Surrogate-model predictions for real and hypothetical materials.

We ran ML-r2SCAN on Ni2TaTi [Fm-3m, cubic] and found that its R at λ = 633 nm is 39.7 %.
When Ca3SrZn4 [P4/mmm] is calculated with ML-r2SCAN, the R at λ = 633 nm is 54.5 %.
When CoCuSc [I-42m, tetragonal] is calculated with ML-r2SCAN, the R at λ = 633 nm is 57.4 %.
We ran ML-r2SCAN on As3P2SSm6 [C2/m, monoclinic] and found that its R at λ = 633 nm is 34.3 %.
We ran ML-r2SCAN on Ni3Sn-type Pt3U and found that its R at λ = 633 nm is 50.0 %.
We ran ML-r2SCAN on AlFeMg [Pnma, orthorhombic] and found that its R at λ = 633 nm is 59.7 %.
We ran ML-r2SCAN on Cu3MgMn5Pb3Se16 [R-3m, rhombohedral] and found that its R at λ = 633 nm is 34.3 %.
We ran ML-r2SCAN on LiMg8Zr12Te4Ir4 [Pm] and found that its R at λ = 633 nm is 52.2 %.
We ran ML-r2SCAN+U on CrMnO6Sr2 [Fm-3m, cubic] and found that its R at λ = 633 nm is 24.0 %.
When AgCoMnTi [P212121, orthorhombic] is calculated with ML-r2SCAN, the R at λ = 633 nm is 54.6 %.
When TbMn2B2 [I4/mmm] is calculated with ML-r2SCAN, the R at λ = 633 nm is 49.7 %.
When Rh8Ru2V [C2/m, monoclinic] is calculated with ML-r2SCAN, the R at λ = 633 nm is 78.9 %.
We ran ML-r2SCAN on LaMg4Sr [F-43m, cubic] and found that its R at λ = 633 nm is 69.8 %.
When LaP2Pd2Sr [P-3m1, trigonal] is calculated with ML-r2SCAN, the R at λ = 633 nm is 40.4 %.
We ran ML-r2SCAN on AlCo5P2 [Immm, orthorhombic] and found that its R at λ = 633 nm is 55.2 %.
When Al4InLa2Zn3 [P-4m2, tetragonal] is calculated with ML-r2SCAN, the R at λ = 633 nm is 58.9 %.